Estimated by a model fitted to DFT

Task: estimate the ML-estimated HSE06 result for vacancy-assisted Cl on O sites (with V_O) with charge +1 in ZrO2 (tetragonal).
Answer: migration barrier 2.67 eV

Q: What does estimated r2SCAN give for migration of interstitial argon in CdTe [F-43m] (zinc-blende, charge 0)?
A: The migration barrier is 0.74 eV.